# Approximate values from a learned model

orthorhombic Os4AsP3 (space group #25)
functional: ML-DFT-r2SCAN
D(E_F): 0.369 per eV per atom

V9Cu13Ag36As2Pd12 (space group Cmm2)
functional: ML-DFT-r2SCAN
Re(ε) at 633 nm: -8.1

tetragonal Mo2Ni9Rh (space group #123)
functional: ML-DFT-r2SCAN
ε_2 at 0.5 eV excluding the intraband (Drude) term: 99

SbO(PO4) (space group Cmc21)
functional: ML-DFT-r2SCAN
density: 4.30 g/cm³

orthorhombic In2SiF6 (0 1 0) (space group #69), from the bulk band edges
functional: ML-r2SCAN+rVV10
conduction band minimum below the vacuum level: 3.11 eV

tetragonal Ca2Rh4ZnSn3 (space group #115)
functional: ML-DFT-r2SCAN
maximum plasma frequency: 4.01 eV

tetragonal LaIrNiGa2 (space group #129)
functional: ML-DFT-r2SCAN
atomisation energy per atom including spin-orbit effects: 4.77 eV per atom

tetragonal Au2VAl (space group #99)
functional: ML-DFT-r2SCAN
elastic stiffness C12: 97 GPa